formula & symmetry & theory & bulk modulus under hydrostatic loading [GPa] \\
\hline
HfZr$_4$FeBiP & P$\bar{3}$m1, #164 & ML-r2SCAN & 111 \\
AuGaIn$_6$ & P4/mmm, #123 & ML-r2SCAN & 53 \\
Sc2Mn2Ir4Zn & I4/mmm & ML-r2SCAN & 176 \\
La$_3$Ga$_3$Si & Imm2, #44 & ML-r2SCAN & 62 \\
LuNbV2O6 & R3 & ML-r2SCAN+U & 173 \\
PtNb3O6 & P63/mcm & ML-r2SCAN & 176 \\
TbGeH₂ & Cmcm, no. 63 & ML-r2SCAN & 74 \\
Ca$_2$AgP$_2$ & C2/m, #12 & ML-r2SCAN+rVV10 & 61 \\
La4Mg4Cl5F15 & R-3m & ML-r2SCAN & 76 \\
Hf2Mg4Sn13PdPt6 & Cm & ML-r2SCAN & 92 \\
Dy$_3$AuSrSe$_7$ & P6$_3$, #173 & ML-r2SCAN & 51 \\
Y$_2$IrSi$_3$ & P$\bar{6}$2m, #189 & ML-r2SCAN & 117 \\
Sr$_4$Pt$_3$Zn & Pmm2, #25 & ML-r2SCAN & 46 \\
B8Ru8Rh4CN3 & I4/mmm & ML-r2SCAN & 308 \\
NbPd$_3$B$_4$ & Amm2, #38 & ML-r2SCAN & 233 \\
VCrC$_{18}$O$_{13}$F$_9$ & P$\bar{1}$, #2 & ML-r2SCAN+rVV10 & 12 \\
Hf$_3$Sc$_7$Nb$_5$Mo$_6$ & Pm, #6 & ML-r2SCAN & 120 \\
Na2FeF5 & P21/c & ML-r2SCAN+U & 43 \\
LaScBiTe & R3m & ML-r2SCAN+rVV10 & 58 \\
Pu$_{12}$Cu$_3$In$_2$ & I4/mmm, #139 & ML-r2SCAN & 46 \\
Al4Ge3 & Imm2 & ML-r2SCAN & 72 \\
Mg$_2$NiAl$_5$ & P$\bar{6}$2m, #189 & ML-r2SCAN & 81 \\
BaFeGa & P2$_1$3, #198 & ML-r2SCAN & 42 \\
Zr$_3$GeC$_2$ & P6$_3$/mmc, #194 & ML-r2SCAN & 171 \\